Estimates, from a fitted model

For each compound: ML-estimated band-gap energy [electron volts]; ML-estimated Debye temperature [K]
NaSr0.8Ca0.2F3 10.13 390
Pd(SeO₃)₂ 2.18 240
Cs₀.₁₆Tl₀.₈₄PbI₃ (cesium thallium lead iodide) 2.20 98
TiGe₀.₂₅Si₀.₇₅O₄ 3.65 630
Li₂SrV₄O₁₂ (lithium strontium vanadium oxide) 2.78 390
EuBi2Br0.05Cl0.95O4 2.10 260
Pb0.98Bi0.02Te0.45Se0.35S0.2 0.31 170
Br₆Pb₄S 2.76 120
Ba₂PbWO₆ (barium lead tungsten oxide) 2.93 250
Pt₀.₇₅Pd₀.₂₅S (platinum palladium sulfide) 0.94 240
NaEuTmPSe₅ 1.77 190
La₃ZrNiSe₇ (lanthanum zirconium nickel selenide) 1.07 240
SrZr₀.₀₆Ti₀.₉₄O₃ (strontium zirconium titanium oxide) 3.22 510
SrYb₂NiO₅ (strontium ytterbium nickel oxide) 2.95 380
EuTi₀.₉₈Nb₀.₀₂O₃ (europium titanium niobium oxide) 1.37 540
K10Zn4Sn4Se17 2.21 180
In₀.₅₁Al₀.₄₉N (indium aluminum nitride) 2.82 550
Tl3.6Fe0.4CdI6 2.40 100
BaCu₀.₂Ag₁.₈Se₂ (barium copper silver selenide) 1.49 180
Ba₀.₂₅Ca₀.₇₅O (barium calcium oxide) 5.49 480
La₀.₁₆In₀.₈₄As (lanthanum indium arsenide) 0.41 240
Y2Se3 2.22 250
Sn₃Bi₄O₁₂ (tin bismuth oxide) 3.15 350
K₂Ta₆PbCl₁₈ (potassium tantalum lead chloride) 1.36 170
LiCa₄Ta₃O₁₂ (lithium calcium tantalum oxide) 4.83 450
Al2Tl3AsSe6 1.76 140
Ba₃.₄Ho₀.₆P₃ (barium holmium phosphide) 1.05 210
Co₅.₈Fe₃.₂S₈ (cobalt iron sulfide) 0.46 350
KPrSiSe4 2.70 190
Y₀.₇La₀.₃O₁.₄H₀.₂ 4.68 420
PrAg₉Ge₂O₁₀ 1.80 220
Rb2ZrCl4O4 4.13 190